Rough figures, taken from calculations and perturbed at random

approximate r2SCAN gives vacancy-assisted Ru on Ti sites (with V_Ti) in TiSi2 (C54) a long-range migration barrier (along [0 1 1]) of 4.51 eV. approximate r2SCAN gives Sn on interstitial sites with charge +4 in LaAlO3 (space group R-3c) (rhombohedral) (remark: In r2SCAN a form with the displaced host atom further from the guest, or the host further rearranged, lies up to 0.5 eV below the lowest compact form) a migration barrier (in all three dimensions) of 3.08 eV. approximate r2SCAN predicts that Br_i in the -1 charge state in Ga2O3 (space group C2/m) (β-phase) (remark: In r2SCAN a form with the displaced host atom further from the guest, or the host further rearranged, lies up to 0.2 eV below the lowest compact form) has a migration enthalpy (along [0 1 0]) of 0.63 eV. approximate r2SCAN predicts that Co on interstitial sites in the +1 charge state in MoS2 (bulk 2H, unpaired electrons: 2) has a migration enthalpy (within the (0 0 1) plane) of 0.55 eV. approximate r2SCAN gives diffusing C interstitials [+4] in HfO2 (monoclinic) a migration barrier (along [0 0 1]) of 0.92 eV. approximate r2SCAN gives interstitially diffusing Ca in charge state +2 in SiGe, ordered as zinc blende (the real alloy is random) a migration enthalpy (in all three dimensions) of 1.24 eV. approximate r2SCAN predicts that migration of interstitial calcium in WSe2 (space group P63/mmc) (bulk 2H, charge +2) (remark: r2SCAN's barrier changed by -0.26 eV from the smaller supercell to the larger, so it may not be converged in the cell's size) has a migration barrier (within the (0 0 1) plane) of 1.13 eV. approximate HSE06 predicts that the +1 state of interstitial B atoms in litharge-type SnO (remark: r2SCAN's barrier changed by +0.57 eV from the smaller supercell to the larger, so it may not be converged in the cell's size) has a diffusion barrier (within the (0 0 1) plane) of 1.17 eV.